Calculated results with some random noise added

[approximate HSE06] monoclinic HfO2, N_O-Si_Hf complex (remark: some electrons of N_O–Si_Hf(-2) may be the host's own; some electrons of N_O–Si_Hf(-3) may be the host's own): (-2/-3) level measured from the valence band maximum = 5.52 eV
[approximate HSE06] monoclinic ZrO2 (P21/c), 1NN complex of Ti at a site normally held by Zr with one Si atom in place of a host Zr atom (remark: some electrons of Si_Zr–Ti_Zr(-2) may be the host's own; some electrons of Si_Zr–Ti_Zr(-3) may be the host's own): -2/-3 charge-state transition energy above the VBM = 5.22 eV
[approximate HSE06] silicon, Li atom at an interstitial site beside C in place of one Si atom: binding energy (positive if they attract) (C_Si(0) + Li_i(+1) → C_Si–Li_i(+1)) = -0.37 eV
[approximate r2SCAN] Al2O3, mobile interstitial Ta carrying total charge +5, corundum (remark: 1 of the search's elastic bands or relaxations gave no result, which could hide a lower path; In r2SCAN a form with the displaced host atom further from the guest, or the host further rearranged, lies up to 0.3 eV below the lowest compact form): activation energy for migration (along [0 0 1]) = 5.16 eV
[approximate HSE06] diamond, complex of As substituting for C and S in place of one C atom (remark: As_C–S_C(0) has rearranged away from the named sites; the host may rearrange around As_C–S_C(0)): complex binding energy for total charge 0 = 2.74 eV
[approximate HSE06] rock-salt MgO, single Li atom replacing Mg adjacent to a vacancy on the Mg sublattice: -2/-3 level relative to the VBM = 1.57 eV
[approximate HSE06] 4H-SiC (P63mc), Ti_Si substitutional defect and an interstitial N atom on neighbouring sites (remark: Ti_Si–N_i can rearrange into a lower defect; N_i can rearrange into a lower defect): binding energy at E_F = the valence band's top = 0.72 eV
[approximate r2SCAN] Ir, Ru substituting Ir and migrating via a Ir vacancy, fcc: rate-limiting migration barrier (in all three dimensions) = 2.92 eV
[approximate HSE06] hafnon, HfSiO4, B on the Si site next to P on the Si site: E(0/-2) − E_VBM = 6.13 eV
[approximate r2SCAN] InP, interstitial C atoms [+2], zinc-blende: migration enthalpy (in all three dimensions) = 1.11 eV
[approximate HSE06] monoclinic Ga2O3, Ca_Ga-Hf_Ga complex: location of ε(+1/0) above the valence band edge = 0.86 eV
[approximate HSE06] beta-Si3N4 (P63/m), Mg on the Si site beside C replacing a N atom (remark: C_N–Mg_Si can rearrange into a lower defect): (+1/0) level measured from the valence band maximum = 0.91 eV
[approximate HSE06] diamond-cubic Ge, extra, interstitial hydrogen atom beside arsenic at a germanium site: defect-pair binding energy for As_Ge(+1) + H_i(-1) → As_Ge–H_i(0) = 0.94 eV
[approximate HSE06] zinc-blende GaAs, complex of substitutional Be on the Ga sublattice and substitutional O on the As sublattice: binding energy (positive if they attract) (between neutral defects) = 1.89 eV
[approximate HSE06] bixbyite In2O3 (Ia-3), substitutional Mg on the In sublattice paired with a missing O atom: complex binding energy for total charge +2 = 0.45 eV
[approximate HSE06] alpha-quartz SiO2 (P3221), aluminum replacing a silicon atom next to germanium at a silicon site: binding energy (positive if they attract) (between neutral defects) = 0.3 eV
[approximate HSE06] cubic Y2O3 (Ia-3), Zr on Y's site next to interstitial O: complex binding energy, Zr_Y(+1) + O_i(-2) → Zr_Y–O_i(-1) = 0.61 eV
[approximate HSE06] rhombohedral LaAlO3, vacancy on the Al sublattice immediately neighbouring an interstitial H atom (remark: the host may rearrange around v_Al–H_i(0)): binding energy of the neutral pair = 6.45 eV
[approximate r2SCAN] bulk hexagonal BN, Au on interstitial sites in the +1 charge state: migration barrier (within the (0 0 1) plane) = 0.37 eV
[approximate HSE06] Hf0.5Zr0.5O2 in hafnia's polar orthorhombic form, with Hf and Zr in alternate (001) planes, complex of Sr on the Hf site and substitutional Y on the Hf sublattice (remark: the host may rearrange around Sr_Hf–Y_Hf(+1)): transition level above valence band (+1/0) = 0.44 eV
[approximate HSE06] alpha-CaF2, Y substituting for Ca next to the F monovacancy: binding energy (positive if they attract) (Y_Ca(+1) + v_F(0) → Y_Ca–v_F(+1)) = 0.02 eV
[approximate HSE06] wurtzite AlN, complex of a B_Al substitution and a Ge_Al substitution: binding energy, neutral complex from neutral partners = 0.17 eV
[approximate r2SCAN] NiSi, interstitial O, orthorhombic: diffusion barrier (along [0 1 0]) = 0.86 eV
[approximate HSE06] wurtzite GaN (P63mc), As at a site normally held by N next to the B_Ga substitutional defect: +1/0 level, VBM-referenced = 0.89 eV
[approximate r2SCAN] zinc-blende ZnS (F-43m), diffusion of interstitial vanadium, 2+ charge state, unpaired electrons: 3 (remark: By the program's test, r2SCAN's top is a crossing of two electronic states, and not a smooth saddle): migration barrier (in all three dimensions) = 1.94 eV